Within ML-r2SCAN, the (1 1 0) surface plane of cubic Gd₂O₃ is found to have an E_vac − E_VBM of 4.73 eV.